Machine-learning estimates for materials that may not exist (not calculations)

[ML-r²SCAN with hybrid band edges] Si0.6Nb0.4O2.2 in contact with ML WSe2 (remark: a learned potential made the glass; this method failed a lab check): electron injection barrier = 0.15 eV
[ML-r²SCAN with hybrid band edges] Mg0.9Ge0.1O1.1 in contact with GaN (remark: a learned potential made the glass; this method failed a lab check): electron injection barrier = 0.95 eV
[ML-r²SCAN with hybrid band edges] La0.7B0.3O1.5 in contact with GaN (remark: a learned potential made the glass; this method failed a lab check): electron injection barrier = 2.17 eV
[ML-r²SCAN with hybrid band edges] amorphous Si0.9P0.1S2.05 on SiGe (remark: a learned potential made the glass; this method failed a lab check): electron injection barrier = 2.24 eV
[ML-r²SCAN with hybrid band edges] amorphous Ga0.6Y0.4O1.5 on 4H-SiC (remark: a learned potential made the glass; this method failed a lab check): electron injection barrier = -0.41 eV
[ML-r²SCAN with hybrid band edges] La0.6Y0.4O1.5 in contact with InP (remark: a learned potential made the glass; this method failed a lab check): electron injection barrier = 2.46 eV
[ML-r²SCAN with hybrid band edges] ZrxTi1−xO2 (x = 0.6) in contact with 3C-SiC (remark: a learned potential made the glass; this method failed a lab check): electron injection barrier = 1.27 eV
[ML-r²SCAN with hybrid band edges] amorphous Si0.9Ho0.1O1.95 on InSb (remark: a learned potential made the glass; this method failed a lab check; 4f levels left out): electron injection barrier = 4.68 eV
[ML-r²SCAN with hybrid band edges] GexHf1−xO2 (x = 0.6) in contact with ML MoS2 (remark: a learned potential made the glass; this method failed a lab check): electron injection barrier = 1.28 eV
[ML-r²SCAN with hybrid band edges] amorphous GaTbO3 on GaN (remark: a learned potential made the glass; this method failed a lab check; 4f levels left out): electron injection barrier = 0.99 eV
[ML-r²SCAN with hybrid band edges] amorphous Ge0.7Zr0.3O2 on Ge (remark: a learned potential made the glass; this method failed a lab check): electron injection barrier = 1.84 eV
[ML-r²SCAN with hybrid band edges] Ho0.7Y0.3O1.5 in contact with ML MoTe2 (remark: a learned potential made the glass; this method failed a lab check; 4f levels left out): electron injection barrier = 2.75 eV
[ML-r²SCAN with hybrid band edges] Sr0.7Si0.3O1.3 in contact with 4H-SiC (remark: a learned potential made the glass; this method failed a lab check): electron injection barrier = 0.56 eV
[ML-r²SCAN with hybrid band edges] amorphous Hf0.7Si0.3O2 on InAlAs2 (remark: a learned potential made the glass; this method failed a lab check): electron injection barrier = 2.20 eV
[ML-r²SCAN with hybrid band edges] Si0.9Sm0.1O1.95 in contact with GaN (remark: a learned potential made the glass; this method failed a lab check; 4f levels left out): electron injection barrier = 3.76 eV
[ML-r²SCAN with hybrid band edges] P0.6Zr0.4O2.3 in contact with 4H-SiC (remark: a learned potential made the glass; this method failed a lab check): electron injection barrier = 2.52 eV